README: all listed values are machine-learned estimates of what the stated method would give and should not be cited as calculations or measurements. Some random noise has been added.

Within surrogate r2SCAN+rVV10, the film-substrate work of separation (including relaxation, with the impurity remaining on the surface where it is more stable) for C40-type NbSi2(11-21) coated with Au(111), with C impurities at 1.2e15 cm⁻² at the boundary (remark: this method has passed no lab check, and failed one on pairs that react) comes to 0.9 J/m2.
Surrogate HSE06 cumulative binding energy for a dopant-vacancy complex of composition SnAs2V in Ge (Fd-3m) (remark: all defects neutral): 3.6 eV.
The value we adopt for the surrogate r2SCAN+rVV10 relaxed interfacial work of separation of LaPO4(010) (monazite structure) coated with Rh(001), with 1/2 ML of H at the boundary (remark: this method failed a lab check: a work of adhesion's change between two substrates) is 0.69 J/m².
The entry for the S-on-Ge substitution at the interface of VRh on Ge(001) (remark: an idealized interface) records the surrogate r2SCAN bulk-to-interface segregation energy as -2.0 eV.
The surrogate HSE06 result for the binding energy (separated minus paired, all defects neutral) of bulk 2H-MoS2 with the Co-on-Mo substitution sitting right next to the N_i defect is 1.8 eV.
We report the surrogate HSE06 binding energy (energy released when two neutral defects form a neutral pair) for the nearest-neighbour configuration of a single Br atom replacing C and one F atom in an interstitial position in 3C-SiC as 3.10 eV.
For an extra vanadium atom between lattice sites adjacent to substitutional Au on the Ge site in Ge, surrogate HSE06 gives the neutral binding energy (referenced to the two isolated neutral defects, positive if pairing is favoured) as about 1.81 eV.
Surrogate r2SCAN predicts the dopant segregation energy (best interface site relative to the semiconductor interior, negative if the interface is preferred) for the Sn-on-Ge substitution at the interface that Ge(001) forms with amorphous Ho0.7Si0.3O1.41N0.16 (remark: an idealized interface; a learned potential made the glass) to be 0.00 eV.
For one Sn atom in place of a host Al atom as a nearest neighbour of interstitial O in θ-Al2O3, the binding energy (neutral pair relative to its separate neutral parts, positive if bound) at the surrogate HSE06 level of theory is 3.3 eV.
Surrogate r2SCAN predicts the solute segregation energy (energy with the dopant at its preferred interface site less that with it in the semiconductor) for substitutional Ga on the Ge site at the NiGe/Ge(001) interface (remark: an idealized interface) to be about -1.0 eV.
Estimated energy of segregation (dopant at the optimal interface site minus dopant in the semiconductor) for a single P atom replacing Si at the interface between ScSi and Si(111) (remark: an idealized interface) (surrogate r2SCAN): -0.80 eV.
Evaluating the association energy (energy released on pairing, with all species neutral) for Zn on the Ce sublattice as a nearest neighbour of interstitial Sc in CeO2 (Fm-3m) with surrogate HSE06 gives 5.3 eV.
For the first-neighbour pair formed by the Be_Zr substitutional defect and the Cu-on-Si substitution in ZrSiO4 (I41/amd), surrogate HSE06 gives the defect binding energy (pair and separate parts all uncharged, positive means bound) as 0.3 eV.
Surrogate r2SCAN+rVV10 predicts the relaxed film-substrate work of separation for Sr(111) on Al-ended 211 MAX-type Ti2AlC(0001) with Zr at an areal density of 8.6 nm^-2 trapped beneath the film (remark: this method has passed no lab check, and failed one on pairs that react) to be 1.7 J/m2.
Going by surrogate HSE06, the total complex binding energy (summed formation energies of the neutral constituents minus that of the neutral cluster) for the vacancy-dopant cluster SeS3V in germanium should be about 8.5 eV.
